Source of all values: a machine-learned model estimating the named method's output, not calculations or measurements. Some random noise has been added.

This section concerns Co(0001)/X2 oxyorthosilicate-type Y2SiO5(001) with 3.1 atoms of S per square nanometre between film and substrate (remark: this method failed a lab check: a work of adhesion's change between two substrates), whose work of separation (relaxed separated slabs minus the joined interface, per unit area, with the impurity on its preferred side) in ML-r2SCAN+rVV10 is about 1.0 J/m2.
At the ML-HSE06 level, the binding energy (cost of moving the two defects far apart, all species neutral) for Ba substituting for Si with Na at a site normally held by Si as its nearest neighbour in SiGe (F-43m) is about 1.8 eV.
With exchange and correlation described by ML-r2SCAN, the interfacial work of separation for the Pt(001)/rock salt-type MgO(110) interface with 9.4e14 atoms/cm² of B (remark: not checked against measurements) is 2.3 J/m2.
The ML-r2SCAN value of the work of separation after relaxation for the interface between Ag(001) and Ti-ended Mn5Si3-type Ti5Si3(0001) containing 0.25 ML of P (remark: not checked against measurements) is about 1.4 J/m².
Estimated binding energy (neutral pair relative to its separate neutral parts, positive if bound) for In0.5Ga0.5As, with In and Ga in alternate (001) planes (the real alloy is mostly random) containing Li on the Ga sublattice and the Zr-on-Ga substitution as nearest neighbours (ML-HSE06): 1.03 eV.
The best-site segregation energy obtained with ML-r2SCAN for one vanadium atom in an interstitial position sitting between the Cr (bcc) film and the Ge(001) surface (remark: an idealized interface) is -4.1 eV.
For reference, the ML-r2SCAN interfacial segregation energy (energy at the preferred interface site, taking the semiconductor interior as zero) for the Al_Si substitutional defect at the interface of Si(110) with an overlayer of Na (remark: an idealized interface) is -0.79 eV.
Q: What is the ML-HSE06 total vacancy-dopant binding energy for the As2GaV cluster in Si (Fd-3m) (remark: all defects neutral)? A: 4.6 eV.
Here the segregation energy for the Au_i defect at the buried interface of Mg-covered Si(111) (remark: an idealized interface) is given by ML-r2SCAN as about -3.1 eV.
